| Formula | Symmetry | Functional | Frohlich coupling strength for holes |
|---|---|---|---|
| cesium cadmium nitrite | R3, No. 146 | ML-DFT-r2SCAN | 8.1 |
| Cs4Sc5U2CuP2Se18 | Ima2 | ML-r²SCAN+rVV10 and r²SCAN | 4.0 |
| Rh₂PtCoCrHf | Cc, No. 9 | ML-DFT-r2SCAN | 1.06 |
| WLu₆O₁₂ | R3̄, No. 148 | ML-DFT-r2SCAN | 5.1 |
| Lu2ZrO5 | I-4m2 | ML-DFT-r2SCAN | 4.1 |
| GaLaBa₂Se₅ | Cmc2₁, No. 36 | ML-r²SCAN+rVV10 and r²SCAN | 2.41 |
| BeSr₃Te₄ | P4̄3m, No. 215 | ML-r²SCAN+rVV10 and r²SCAN | 1.93 |
| LaSi3N5 | P212121 | ML-DFT-r2SCAN | 3.4 |
| Ca₅Ga₃O₉Cl | Cm, No. 8 | ML-DFT-r2SCAN | 7.1 |
| AuGdAc₂O₄ | P6̄m2, No. 187 | ML-DFT-r2SCAN | 3.4 |
| Al2GeS | I-42d | ML-DFT-r2SCAN | 0.46 |
| HgMg₂SeS₂ | Cmc2₁, No. 36 | ML-DFT-r2SCAN | 2.42 |
| BeBa₂SeTe₂ | Cmc2₁, No. 36 | ML-DFT-r2SCAN | 1.89 |
| Bi₂Ge₃O₉ | P6₃/m, No. 176 | ML-DFT-r2SCAN | 3.8 |
| In₁₂CrSe₃S₁₇ | P2₁2₁2₁, No. 19 | ML-r²SCAN+rVV10 and r²SCAN | 2.45 |
| calcium arsenide | P4̄3m, No. 215 | ML-DFT-r2SCAN | 1.95 |
| GaNa₂P₃Se₁₀ | P321, No. 150 | ML-r²SCAN+rVV10 and r²SCAN | 2.24 |
| Ag₃UY₃BaS₉ | Cmcm, No. 63 | ML-r²SCAN+rVV10 and r²SCAN | 2.77 |
| CuCdGaS3 | Cm | ML-r²SCAN+rVV10 and r²SCAN | 0.88 |
| CdCaS₂ | Pmn2₁, No. 31 | ML-DFT-r2SCAN | 2.28 |
| CsHoO2 | P63/mmc | ML-r²SCAN+rVV10 and r²SCAN | 4.7 |
| AlGaZnTe₂S₂ | P1, No. 1 | ML-r²SCAN+rVV10 and r²SCAN | 0.76 |
| Lu₂Si₄O₁₁ | P2₁/m, No. 11 | ML-DFT-r2SCAN | 7.5 |
| TaOF₂ | C2/m, No. 12 | ML-r²SCAN+rVV10 and r²SCAN | 4.4 |